{"formula": "Rb2LiYCl6", "sg": "Fm-3m", "xc": "ML-hybrid DFT (HSE06)", "predicted band gap [eV]": 6.38}
{"formula": "Fr2KLaH6", "sg": "Fm-3m", "xc": "ML-hybrid DFT (HSE06)", "predicted band gap [eV]": 3.43}
{"formula": "TeGe2Cl6", "sg": "C2/c", "xc": "ML-hybrid DFT (HSE06)", "predicted band gap [eV]": 3.25}
{"formula": "AgPF6", "sg": "P-31c", "xc": "ML-hybrid DFT (HSE06)", "predicted band gap [eV]": 5.50}
{"formula": "Pa2NiCoO6", "sg": "R-3", "xc": "ML-hybrid DFT (HSE06)", "predicted band gap [eV]": 2.33}
{"formula": "Ca3Mg3Te2O12", "sg": "Ia-3d", "xc": "ML-hybrid DFT (HSE06)", "predicted band gap [eV]": 5.01}
{"formula": "HfMg7Pb7CO25", "sg": "Cm", "xc": "an ML model of an optimally tuned hybrid with spin-orbit coupling", "predicted band gap [eV]": 2.52}
{"formula": "Y3H2", "sg": "P63/mmc", "xc": "ML-hybrid DFT (HSE06)", "predicted band gap [eV]": 0.00}
{"formula": "Be2SnSe4", "sg": "I-4", "xc": "ML-hybrid DFT (HSE06)", "predicted band gap [eV]": 1.87}
{"formula": "SiB", "sg": "P-6m2", "xc": "ML-hybrid DFT (HSE06)", "predicted band gap [eV]": 0.05}
{"formula": "Ac8Zn7MoI8O48", "sg": "Pbcn", "xc": "ML-hybrid DFT (HSE06)", "predicted band gap [eV]": 3.14}
{"formula": "CuGaZrS3", "sg": "Cmcm", "xc": "ML-hybrid DFT (HSE06)", "predicted band gap [eV]": 1.15}
{"formula": "C4H8Br4Si", "sg": "P-42_1c", "xc": "ML-hybrid DFT (HSE06)", "predicted band gap [eV]": 5.45}
{"formula": "thallium chromate (Tl2CrO4)", "sg": "P-3m1", "xc": "ML-DD-r2SCANH with spin-orbit coupling", "predicted band gap [eV]": 3.57}
{"formula": "Ag5Cl4F", "sg": "R3m", "xc": "ML-hybrid DFT (HSE06)", "predicted band gap [eV]": 1.81}
{"formula": "W2MoTe2S4", "sg": "P-6m2", "xc": "ML-GW (G0W0@r2SCAN)", "predicted band gap [eV]": 0.62}
{"formula": "N22H30MgO10", "sg": "P-1", "xc": "ML-hybrid DFT (HSE06)", "predicted band gap [eV]": 3.85}
{"formula": "Er3HgAs", "sg": "Pm-3m", "xc": "ML-hybrid DFT (HSE06)", "remark": "4f levels left out", "predicted band gap [eV]": 0.00}
{"formula": "BaMg2Zr2O7", "sg": "I4/mmm", "xc": "ML-GW (G0W0@r2SCAN)", "predicted band gap [eV]": 5.45}
{"formula": "NbCd6Ge2Ru3O18", "sg": "P-1", "xc": "ML-hybrid DFT (HSE06)", "predicted band gap [eV]": 1.26}
{"formula": "C15H9Cl2BiO3", "sg": "P-1", "xc": "ML-hybrid DFT (HSE06)", "predicted band gap [eV]": 3.53}
{"formula": "K9Co7O16", "sg": "C2", "xc": "ML-hybrid DFT (HSE06)", "predicted band gap [eV]": 2.28}
{"formula": "Ca2Sc2O5", "sg": "Ima2", "xc": "ML-G0W0 with spin-orbit coupling", "predicted band gap [eV]": 5.77}
{"formula": "C10H9BrClNO2", "sg": "P-1", "xc": "ML-hybrid DFT (HSE06)", "predicted band gap [eV]": 3.80}
{"formula": "Na4Mn3Te2MoS6", "sg": "P3", "xc": "ML-hybrid DFT (HSE06)", "predicted band gap [eV]": 1.12}
{"formula": "Ti2RhIrAs2", "sg": "Pm", "xc": "ML-hybrid DFT (HSE06)", "predicted band gap [eV]": 1.75}
{"formula": "CsAgZrTe3", "sg": "P3m1", "xc": "ML-hybrid DFT (HSE06)", "predicted band gap [eV]": 0.46}
{"formula": "RbSbO3", "sg": "R-3", "xc": "ML-HSEsol", "predicted band gap [eV]": 4.58}
{"formula": "Tb2SnTe", "sg": "C2/c", "xc": "ML-hybrid DFT (HSE06)", "remark": "4f levels left out", "predicted band gap [eV]": 0.00}
{"formula": "La2MgSiN4", "sg": "P2_1/m", "xc": "ML-hybrid DFT (HSE06)", "predicted band gap [eV]": 1.94}
{"formula": "ordered HgSn0.5Si0.5N2", "sg": "I-4", "xc": "ML-hybrid DFT (HSE06)", "predicted band gap [eV]": 0.64}
{"formula": "Si2O", "sg": "P2_12_12", "xc": "ML-hybrid DFT (HSE06)", "predicted band gap [eV]": 0.66}